Estimates for ideal, clean interfaces

At the estimated r²SCAN+rVV10 level, Rh(111) (Fm3̄m) on top of InP(110) (F4̄3m) (remark: this method failed a lab check: work of separation) shows a work per unit area to separate the interface into two free surfaces of 3 J/m^2. At the estimated r²SCAN+rVV10 level, ScAl₃(110) (Pm3̄m) on top of Ni₃Se₂(011̄2) (R32) shows a work per unit area to separate the interface into two free surfaces of 1.9 J/m^2. At the estimated r²SCAN+rVV10 level, Pn-3m Ag2O(110) on F-43m CdS(110) shows a work per unit area to separate the interface into two free surfaces of 1.1 J/m^2. At the estimated r²SCAN+rVV10 level, Fm-3m TaC(100) on R3m MoS2(0001) (remark: this method failed a lab check: work of separation) shows a work per unit area to separate the interface into two free surfaces of 0.7 J/m^2. At the estimated r²SCAN+rVV10 level, InTe(110) (Fm3̄m) on top of BN(110) (F4̄3m) (remark: this method failed a lab check: work of separation) shows a work per unit area to separate the interface into two free surfaces of 0.4 J/m^2. At the estimated r²SCAN+rVV10 level, W(110) (Im3̄m) on top of LaGa₂(101̄1) (P6/mmm) shows a work per unit area to separate the interface into two free surfaces of 3.2 J/m^2. At the estimated r²SCAN+rVV10 level, Gd₂BiO₂(101) (I4/mmm) on top of HfGe₂(010) (Cmcm) shows a work per unit area to separate the interface into two free surfaces of 1.7 J/m^2. According to estimated r²SCAN+rVV10, Be(0001) (P6₃/mmc) on top of Al₂O₃(0001) (R3̄c) (remark: this method failed a lab check: work of separation) has a work per unit area to separate the interface into two free surfaces of 0.9 J/m^2. At the estimated r²SCAN+rVV10 level, ZrH₂(112) (I4/mmm) on top of MgAg(100) (Pm3̄m) shows a work per unit area to separate the interface into two free surfaces of 2 J/m^2. At the estimated r²SCAN+rVV10 level, Pm-3m LaB6(111) on I4/mmm TaNi2(110) shows a work per unit area to separate the interface into two free surfaces of 3 J/m^2. According to estimated r²SCAN+rVV10, Ru(101̄0) (P6₃/mmc) on top of Ag₅SbS₄(010) (Cmc2₁) (remark: this method failed a lab check: work of separation) has a work per unit area to separate the interface into two free surfaces of 2.8 J/m^2. At the estimated r²SCAN+rVV10 level, Fd-3m LaNi2(100) on P-6m2 MoP(0001) shows a work per unit area to separate the interface into two free surfaces of 3.5 J/m^2. At the estimated r²SCAN+rVV10 level, the interface between Ag(001) and trigonal boria-structured B₂O₃(011̄1) (remark: this method failed a lab check: a work of adhesion's change between two substrates) shows a reversible work per unit area to separate the interface into two free surfaces of 0.4 J/m^2. According to estimated r²SCAN+rVV10, YCu₅(101̄0) (P6/mmm) on top of TaIr₃(111) (Pm3̄m) has a work per unit area to separate the interface into two free surfaces of 3.9 J/m^2. At the estimated r²SCAN+rVV10 level, LiZn(111) (Fd3̄m) on top of Al(110) (Fm3̄m) shows a work per unit area to separate the interface into two free surfaces of 1.5 J/m^2. According to estimated r²SCAN+rVV10, P6/mmm YGa2(11-20) on Cmcm TiSi2(010) has a work per unit area to separate the interface into two free surfaces of 2.8 J/m^2. According to estimated r²SCAN+rVV10, TiGe₂(010) (Fddd) on top of TaNi₂(110) (I4/mmm) has a work per unit area to separate the interface into two free surfaces of 3.3 J/m^2. At the estimated r²SCAN+rVV10 level, LaMg₂(100) (Fd3̄m) on top of ZnSnSb₂(100) (I4̄2d) (remark: this method failed a lab check: work of separation) shows a work per unit area to separate the interface into two free surfaces of 2.2 J/m^2. At the estimated r²SCAN+rVV10 level, CuPN₂(110) (I4̄2d) on top of LaCuO₂(011̄2) (R3̄m) shows a work per unit area to separate the interface into two free surfaces of 1.5 J/m^2. According to estimated r²SCAN+rVV10, ScB₂(101̄1) (P6/mmm) on top of NdGa₂(101̄1) (P6/mmm) has a work per unit area to separate the interface into two free surfaces of 2.4 J/m^2. At the estimated r²SCAN+rVV10 level, CaZrO₃(010) (Pnma) on top of CsCl(100) (Pm3̄m) shows a work per unit area to separate the interface into two free surfaces of 0.6 J/m^2. At the estimated r²SCAN+rVV10 level, InGaSb₂(001) (P4̄m2) [zincblende (100)] on top of RbH(100) (Fm3̄m) shows a work per unit area to separate the interface into two free surfaces of 0.6 J/m^2. At the estimated r²SCAN+rVV10 level, Mo₅Si₃(110) (I4/mcm) on top of Mg(0001) (P6₃/mmc) shows a work per unit area to separate the interface into two free surfaces of 2.3 J/m^2. According to estimated r²SCAN+rVV10, Cmcm CaAg(111) on I4/mcm W5Si3(100) has a work per unit area to separate the interface into two free surfaces of 2 J/m^2.